Estimates for ideal, clean interfaces

{"compound": "C(110) [Fd-3m]/Al2O3(01-12) [R-3c]", "method": "estimated r²SCAN+rVV10", "work of interfacial separation [J/m^2]": 1.15}
{"compound": "Fm-3m Al(111) on Pm-3n Cr3Si(111)", "method": "estimated r²SCAN+rVV10", "work of interfacial separation [J/m^2]": 3.89}
{"compound": "Pt2Si3(0001) [P63/mmc]/Sr2TiO4(001) [I4/mmm]", "method": "estimated r²SCAN+rVV10", "remark": "this method failed a lab check: work of separation", "work of interfacial separation [J/m^2]": 1.53}
{"compound": "LaZn5(10-10) [P6/mmm]/MnPt(001) [P4/mmm]", "method": "estimated r²SCAN+rVV10", "work of interfacial separation [J/m^2]": 3.27}
{"compound": "Na2HgO2(001) [I4/mmm]/GaSe(0001) [P-6m2]", "method": "estimated r²SCAN+rVV10", "work of interfacial separation [J/m^2]": 0.27}
{"compound": "P4/mmm TiAl(001) on C2/m BiSe2(10-1)", "method": "estimated r²SCAN+rVV10", "remark": "this method failed a lab check: work of separation", "work of interfacial separation [J/m^2]": 3.79}
{"compound": "P63/mmc K3Sb(0001) on P-3m1 BaMg2Sb2(0001)", "method": "estimated r²SCAN+rVV10", "work of interfacial separation [J/m^2]": 0.55}
{"compound": "AlAs(100) [F-43m]/BaS(100) [Fm-3m]", "method": "estimated r²SCAN+rVV10", "work of interfacial separation [J/m^2]": 0.75}
{"compound": "NiAl(110) [Pm-3m]/Ga(001) [Cmce]", "method": "estimated r²SCAN+rVV10", "work of interfacial separation [J/m^2]": 2.01}
{"compound": "ZrRh3(100) [Pm-3m]/Hf5Al3N(10-10) [P63/mcm]", "method": "estimated r²SCAN+rVV10", "work of interfacial separation [J/m^2]": 5.51}
{"compound": "Mo5Ge3(110) [I4/mcm]/Sr3GeO(100) [Pnma]", "method": "estimated r²SCAN+rVV10", "remark": "this method failed a lab check: work of separation", "work of interfacial separation [J/m^2]": 1.46}
{"compound": "TaSi2(10-10) [P6422]/TiNb3O6(10-11) [R-3]", "method": "estimated r²SCAN+rVV10", "remark": "this method failed a lab check: work of separation", "work of interfacial separation [J/m^2]": 1.78}
{"compound": "Cmcm V2B3(010) on P-6m2 TaN(10-10)", "method": "estimated r²SCAN+rVV10", "work of interfacial separation [J/m^2]": 5.27}
{"compound": "VB(010) [Cmcm]/CoSi2(110) [Fm-3m]", "method": "estimated r²SCAN+rVV10", "work of interfacial separation [J/m^2]": 4.56}
{"compound": "I-43d Y2C3(100) on Cmcm ZrSi2(010)", "method": "estimated r²SCAN+rVV10", "work of interfacial separation [J/m^2]": 2.64}
{"compound": "RbLaS2(10-11) [R-3m]/PrOBr(001) [P4/nmm]", "method": "estimated r²SCAN+rVV10", "work of interfacial separation [J/m^2]": 0.23}